ML-DFT (r2SCAN) gives the (100) surface plane of Nb4FeO (niobium iron oxide) [C2/c, no. 15] an E_surf of 2.24 J/m². ML-DFT (r2SCAN) gives C10H20ClNO3 [Cc, no. 9] a hole effective mass m_p* of 17.8 m0. ML-r²SCAN+rVV10 gives an AgMg(110)/NbN(110) (rock salt structure) stack (remark: this method failed a lab check) an ideal work of separation of 2.31 J/m². ML-hybrid DFT (HSE06) gives GePtS4 [C2/m, no. 12] a predicted band gap of 1.88 eV. ML-r²SCAN+rVV10 with HSE06 band edges predicts that P21/c Bi2O3(10-1) on P63/mmc Mg3BN3(10-10), fit 2 has a valence band discontinuity ΔE_v (positive if higher in Bi2O3) of -0.89 eV. ML-G0W0 with spin-orbit coupling predicts that Zn3Ag6Mo3PdO14 [P-3m1] has a predicted band gap of 1.78 eV. ML-r²SCAN+rVV10 with HSE06 band edges gives the Sb(01-12)–ML InSe interface (remark: this method failed a lab check) a Schottky barrier height for electrons of 0.28 eV. ML-DD-RSH-CAM predicts that S vacancy in ZnAu2GeS4 [P-4] (remark: further charges may be stable) has an E(0/-) - E_VBM of 2.03 eV. ML-r²SCAN+rVV10 predicts that HfSiO4(101) (I41/amd) with a HgIn(11-20) (R-3m) overlayer (remark: this method failed a lab check) has an ideal work of separation of 0.91 J/m². ML-r²SCAN with HSE06 band edges gives the Li_Ca defect in CaSiN2 [P21/c, no. 14] (remark: further charges may be stable) an E(0/-) - E_VBM of 0.48 eV. ML-HSE06 + SOC gives a ZnxMg1−xS (x = 0.125)/GaAs heterostructure on GaAs(001) (remark: this method failed a lab check) a conduction band discontinuity ΔE_c (positive if higher in GaAs) of -0.46 eV. ML-r²SCAN with HSE06 band edges predicts that the Sn_Ge defect in cubic In2Ge2O7 (remark: further charges may be stable) has an E(0/-) - E_VBM of 3.75 eV. ML-r²SCAN with HSE06 band edges gives MnCoSi on 3C-SiC(001) (remark: this method failed a lab check) a Schottky barrier height for electrons of 0.36 eV. ML-DD-r²SCANH with spin-orbit coupling gives Sr2HfIn2S7 (strontium hafnium indium sulfide) [P21/m, no. 11] a predicted band gap of 2.59 eV. ML-RPBE predicts that SrMgGe2O6(110) surface [C2/c, no. 15] has a C adsorption energy (RPBE) of 4.80 eV. ML-r²SCAN+rVV10 gives amorphous Ge2Se50S48 (remark: a learned potential made the glass) a per-atom formation energy of 0.09 eV/atom. ML-DFT (r2SCAN) gives the (11-20) surface of Re7CoB16 [P-6m2] an E_surf of 3.53 J/m². ML-DFT (r2SCAN) predicts that Ti7O9N2 [C2/m, no. 12] has a plasma energy of 2.10 eV. ML-hybrid DFT (HSE06) gives the Ge_As defect in BaAs2 (barium arsenide) [Pc, no. 7] (remark: further charges may be stable) an E(0/-) - E_VBM of 0.35 eV. ML-r²SCAN+rVV10 with HSE06 band edges gives the Ru(10-10)–ML PbI2 interface (remark: this method failed a lab check) a Schottky barrier height for electrons of 0.20 eV. ML-r²SCAN+rVV10 gives the (001) surface of Cs2Ta2BeSb2As4 [P41212] (from the bulk band edges) an IP of 2.00 eV. ML-DFT (r2SCAN) predicts that Pt7BeBi2Sb2 (platinum beryllium bismuth antimonide) [I4/mmm, no. 139] has a plasma energy of 4.66 eV. ML-r²SCAN, quasi-harmonic to first order predicts that ErScNi intermetallic [Pm, no. 6] has an average linear CTE at 300 K (r2SCAN) of 11.1 ×10⁻⁶ K⁻¹. ML-r²SCAN+rVV10 predicts that a Ni(111)/Mg-terminated KMgF3(001) (cubic perovskite structure) stack (remark: this method failed a lab check) has an ideal work of separation of 0.59 J/m². ML-DFT (r2SCAN) gives CuY2Se4 [Pm] a plasma energy of 2.33 eV. ML-RPBE gives Ba2Ni2GeP(100) surface [Cmc21, no. 36] a H adsorption energy (RPBE) of -0.12 eV. ML-r²SCAN with HSE06's shift gives amorphous Hf0.51Ga0.32Si0.17Ox (remark: a learned potential made the glass; this method failed a lab check) a predicted optical band gap (Tauc) of 5.34 eV. ML-r²SCAN+rVV10 with HSE06 band edges predicts that Fm-3m TaC(100) on I41/amd Mg2NF(001) (remark: this method failed a lab check) has a Schottky barrier height for electrons of 1.16 eV. ML-DD-r²SCANH with spin-orbit coupling gives Rb2CuGeTe2O2 [P21/m, no. 11] a predicted band gap of 1.70 eV. an ML model of the study of adsorption in HSE06 (starting from r²SCAN+rVV10's structures) gives ZnAg2SnHgS5(001) surface [C2/c, no. 15] a DFT-HSE06 adsorption energy of atomic sulfur of 1.03 eV. ML-r²SCAN+rVV10 with HSE06 band edges predicts that a K(110)/HfO2(001) (tetragonal zirconia structure) stack has a Schottky barrier height for electrons of 0.85 eV. ML-r²SCAN+rVV10 predicts that Cs4Rb2Ag18As6Se3 [P3, no. 143] has a bulk elastic modulus of 29.0 GPa.